ML-r2SCAN gives KBiO₃ (space group P3̄1c) a hole effective mass of 10 mₑ. ML-r²SCAN with hybrid band edges predicts that a film of a-Mg₀.₇Sc₀.₃O₁.₁₅ on single-layer WS₂ (remark: a learned potential made the glass; this method failed a lab check) has an E_c(Mg₀.₇Sc₀.₃O₁.₁₅) - E_c(WS₂) of 2.8 eV. ML-r2SCAN predicts that a CoGa₃/ZnS(001) Schottky contact has an interface energy per unit area of 0.8 J/m2. ML-r2SCAN gives KBaBAs₂O₈ (space group Cc) a static dielectric constant κ of 8. ML-r²SCAN with HSE06's shift gives amorphous Hf₀.₈₆Si₀.₁Zr₀.₀₄O₀.₈N₀.₈ (remark: a learned potential made the glass; this method failed a lab check) an estimated Tauc band gap of 3.3 eV. ML-r²SCAN+rVV10 gives Sr₃NbP₃O (space group Pnma) an isotopically pure average lattice thermal conductivity at room temperature (r2SCAN, BTE) of 4 W/mK. ML-r2SCAN predicts that V₃Nb₄Cr (space group P4/mmm) has an estimated band gap of 0.0 eV. ML-r²SCAN on a learned potential's paths gives Pb vacancy hopping in Pb (space group P6₃/mmc) (path: the easiest) a diffusion energy barrier of 0.1 eV.